Estimates, from a fitted model

> what's the room-temperature ML-estimated ion-clamped dielectric constant of BiErSe3?
12